Surrogate-model predictions

formula, space group, case, method, result
rutile GeO2, P42/mnm, complex of a substitutional carbon impurity at the germanium site and a substitutional selenium impurity at the oxygen site, ML-estimated DFT-HSE06, binding energy (positive if they attract) (C_Ge(0) + Se_O(+4) → C_Ge–Se_O(+4)) 2.66 eV
molybdenite (MoS2), P63/mmc, complex of a substitutional calcium impurity at the molybdenum site and a substitutional silicon impurity at the molybdenum site, surrogate DFT-HSE06, binding energy (positive if they attract) (Fermi level at mid-gap) 0.53 eV
alpha-Al2O3, R-3c, Fe on Al's site next to Fe on Al's site, surrogate DFT-HSE06, binding energy (positive if they attract) (between neutral defects) 0.29 eV
B1 MgO, -, complex of a substitutional titanium impurity at the magnesium site and a nickel interstitial, ML-DFT-HSE06, binding energy (positive if they attract) (Ti_Mg(+2) + Ni_i(+2) → Ti_Mg–Ni_i(+4)) -1.81 eV
alpha-SnO, P4/nmm, complex of a substitutional arsenic impurity at the oxygen site and a substitutional chlorine impurity at the oxygen site, surrogate DFT-HSE06, binding energy (positive if they attract) (between neutral defects) 0.98 eV
ordered Hf0.5Zr0.5O2, Pc, "complex of a substitutional calcium impurity at the zirconium site and a substitutional tantalum impurity at the zirconium site, an ordered alloy", surrogate DFT-HSE06, binding energy (positive if they attract) (Fermi level at the conduction band's bottom) -0.74 eV
zinc blende Si0.5Ge0.5, -, "complex of a substitutional oxygen impurity at the silicon site and a substitutional tin impurity at the germanium site, an ordered alloy", ML-estimated DFT-HSE06, binding energy (positive if they attract) (between neutral defects) 0.73 eV
zircon-type HfSiO4, -, complex of a substitutional phosphorus impurity at the hafnium site and a beryllium interstitial, estimated DFT-HSE06, binding energy (positive if they attract) (P_Hf(-1) + Be_i(+2) → P_Hf–Be_i(+1)) 3.19 eV
rutile SnO2, P42/mnm, complex of a substitutional tantalum impurity at the tin site and a substitutional tellurium impurity at the oxygen site, ML-DFT-HSE06, binding energy (positive if they attract) (Ta_Sn(+1) + Te_O(+4) → Ta_Sn–Te_O(+5)) -0.75 eV
wurtzite AlN, P63mc, complex of a substitutional sodium impurity at the aluminum site and a substitutional tin impurity at the aluminum site, surrogate DFT-HSE06, binding energy (positive if they attract) (Na_Al(-2) + Sn_Al(+1) → Na_Al–Sn_Al(-1)) 1.1 eV
InGaZnO4, P2/m, "complex of a substitutional magnesium impurity at the indium site and a substitutional manganese impurity at the zinc site, an ordered alloy", ML-estimated DFT-HSE06, binding energy (positive if they attract) (Mg_In(0) + Mn_Zn(+2) → Mg_In–Mn_Zn(+2)) 0.57 eV
wurtzite GaN, P63mc, complex of a substitutional zirconium impurity at the gallium site and a carbon interstitial, ML-DFT-HSE06, binding energy (positive if they attract) (Fermi level at the conduction band's bottom) 1.26 eV
beta-Ga2O3, C2/m, complex of a substitutional iron impurity at the gallium site and a substitutional tungsten impurity at the gallium site, ML-estimated DFT-HSE06, binding energy (positive if they attract) (Fe_Ga(0) + W_Ga(+1) → Fe_Ga–W_Ga(+1)) -0.01 eV
4H-SiC, -, complex of a substitutional copper impurity at the silicon site and a substitutional scandium impurity at the silicon site, ML-estimated DFT-HSE06, binding energy (positive if they attract) (Cu_Si(-3) + Sc_Si(-1) → Cu_Si–Sc_Si(-4)) -1.23 eV
monoclinic ZrO2, P21/c, Sn on Zr's site next to Zn on Zr's site, ML-DFT-HSE06, binding energy (positive if they attract) (Fermi level at the host's own trapped hole's level) 0.18 eV
beta-Si3N4, P63/m, S on N's site next to interstitial O, ML-estimated DFT-HSE06, binding energy (positive if they attract) (Fermi level at the valence band's top) 0.75 eV
Si-I, -, complex of a tellurium substitutional and a copper interstitial, ML-predicted DFT-HSE06, binding energy (positive if they attract) (Te_Si(+1) + Cu_i(+1) → Te_Si–Cu_i(+2)) -0.11 eV
monoclinic HfO2, -, complex of a substitutional cadmium impurity at the hafnium site and a substitutional titanium impurity at the hafnium site, ML-DFT-HSE06, binding energy (positive if they attract) (Cd_Hf(-2) + Ti_Hf(-1) → Cd_Hf–Ti_Hf(-3)) -0.28 eV
alpha-quartz SiO2, P3221, Be on Si's site next to Sc on Si's site, ML-DFT-HSE06, binding energy (positive if they attract) (between neutral defects) 2.13 eV
Ge-I, -, complex of an arsenic substitutional and a chlorine substitutional, surrogate DFT-HSE06, binding energy (positive if they attract) (As_Ge(+1) + Cl_Ge(-1) → As_Ge–Cl_Ge(0)) 1.33 eV
sinoite (Si2N2O), -, complex of a substitutional iodine impurity at the oxygen site and a substitutional sulfur impurity at the nitrogen site, surrogate DFT-HSE06, binding energy (positive if they attract) (I_O(-1) + S_N(+1) → I_O–S_N(0)) 1.13 eV
anatase TiO2, I41/amd, Ta on Ti's site next to interstitial Be, ML-DFT-HSE06, binding energy (positive if they attract) (Ta_Ti(+1) + Be_i(+2) → Ta_Ti–Be_i(+3)) -0.26 eV
zinc blende InP, -, complex of a substitutional iron impurity at the indium site and a substitutional gallium impurity at the indium site, ML-DFT-HSE06, binding energy (positive if they attract) (Fe_In(0) + Ga_In(0) → Fe_In–Ga_In(0)) -0.02 eV
cubic Sc2O3, Ia-3, complex of a substitutional tungsten impurity at the scandium site and a substitutional zinc impurity at the scandium site, ML-estimated DFT-HSE06, binding energy (positive if they attract) (Fermi level at mid-gap) 0.87 eV
wurtzite ZnO, P63mc, In on Zn's site next to K on Zn's site, ML-estimated DFT-HSE06, binding energy (positive if they attract) (between neutral defects) 2.97 eV
wurtzite BeO, -, complex of a substitutional arsenic impurity at the beryllium site and a hydrogen interstitial, surrogate DFT-HSE06, binding energy (positive if they attract) (As_Be(+1) + H_i(+1) → As_Be–H_i(+2)) -0.5 eV
2H-WSe2, P63/mmc, complex of a substitutional molybdenum impurity at the tungsten site and a cobalt interstitial, ML-predicted DFT-HSE06, binding energy (positive if they attract) (Mo_W(0) + Co_i(0) → Mo_W–Co_i(0)) -0.09 eV
zinc blende CdTe, -, complex of a substitutional silver impurity at the cadmium site and a substitutional zirconium impurity at the cadmium site, ML-estimated DFT-HSE06, binding energy (positive if they attract) (between neutral defects) 1.78 eV
ZB GaAs, -, complex of a substitutional silicon impurity at the arsenic site and a substitutional tellurium impurity at the arsenic site, ML-predicted DFT-HSE06, binding energy (positive if they attract) (between neutral defects) 1.63 eV
bixbyite In2O3, Ia-3, Ba on In's site next to F on O's site, ML-estimated DFT-HSE06, binding energy (positive if they attract) (Ba_In(-1) + F_O(+1) → Ba_In–F_O(0)) 0.83 eV
BN, F-43m, complex of a substitutional chlorine impurity at the nitrogen site and a substitutional silicon impurity at the boron site, ML-estimated DFT-HSE06, binding energy (positive if they attract) (Cl_N(0) + Si_B(-1) → Cl_N–Si_B(-1)) 1.99 eV
2H-WS2, P63/mmc, vacancy of W next to interstitial Cr, ML-predicted DFT-HSE06, binding energy (positive if they attract) (v_W(-2) + Cr_i(0) → v_W–Cr_i(-2)) 3.11 eV